zinc diphosphide (C2/c), P vacancy migration, path: the easiest by ML-HSE06 on a learned potential's paths → diffusion energy barrier 1.04 eV
amorphous SiO2/HfO2 with a mixed-oxide dipole layer (75% Bi, 25% Ba) by ML-DFT (r2SCAN) (remark: a learned potential made the glass; this method failed a lab check; the HfO2 is largely crystalline) → Vt shift -0.994 V
SnNb4SiC2 (P-6m2) by ML-DFT (r2SCAN) → G-modulus 93 GPa
BL TiNbTe4 by ML-r²SCAN+rVV10 (remark: this method failed a lab check) → work of adhesion 0.371 J/m²
Ni2VRe2AsO14 (P-31c) by ML-hybrid DFT (HSE06) → predicted E_gap 3.60 eV
Nb(100) on top of CsO(011) by ML-r²SCAN+rVV10 (remark: this method failed a lab check) → interfacial work of separation 0.42 J/m²
Zn2LaH7 (P41212) by ML-hybrid DFT (HSE06) → electronic part of the relative permittivity (εel) 5.23
Li(110) in contact with ZrN(110) (rock salt structure) by ML-r²SCAN+rVV10 (remark: this method failed a lab check) → interfacial work of separation 2.48 J/m²
WNi3O6 (R-3) by ML-DFT (r2SCAN) → isotropic average of the lattice thermal conductivity tensor at 300 K without isotopic disorder (phonon Boltzmann equation, r2SCAN meta-GGA) 4.2 W/(m·K)
SnTl2ZnP4 (I-42m), 300 K by ML-DFT (r2SCAN) → κ_lat without phonon-isotope scattering 16.1 W/(m·K)
Al2Sr5P6 (Pbam) by ML-r²SCAN+rVV10 → G-modulus 38.6 GPa
LaAl(PO4)2 (P-3) by ML-DFT (r2SCAN) → electronic part of the relative permittivity (εel) 3.04